Estimates, from a fitted model

# ML-estimated Debye temperature [kelvin]; ML-estimated formation enthalpy [eV/atom]
Cu1 Gd1 Hg1 Sc2 Se6: 212, -1.40
hafnium aluminum silicide (Hf₃Al₀.₃₈Si₁.₆₂): 344, -0.78
Co4LaP12: 615, -0.60
ScS5Pd [P4/mmm]: 274, -0.90
gadolinium iron germanide (GdFe₆Ge₆): 435, -0.28
HfAu0.67Al1.33: 326, -0.61
CaGd2NiO5: 387, -3.07
barium manganese nitride (BaMn₂N₂): 375, -0.67
CeMo2Si2Ni: 373, -0.60
Ni-In compound Ni₀.₉₁In₀.₀₉: 394, -0.06
As12 Fe13 La1 P3: 435, -0.39
Gd1 Hg1 P3 Si1: 285, -0.64
Mo-Fe compound Mo₀.₉Fe₀.₁: 438, 0.02
ordered La₆MgSi₀.₅Ge₄.₅: 259, -0.87
Au-Fe-Ga compound AuFeGa: 222, -0.13
terbium palladium sulfide (TbPd₂S₂): 246, -1.20
cerium ruthenium antimonide (CeRuSb): 237, -0.84
Tb3Ag4Sn3.6Si0.4 [Immm]: 248, -0.53
Ni4 Si2 Tb1: 419, -0.70
B2 Mg1 Si1: 773, -0.15
Co2 La1 Si4: 501, -0.59
Ba1 Ca1 F1 Sb1: 235, -2.32
Au1 I1 O1: 138, -0.11
KFe1.96Co0.04As2: 230, -0.36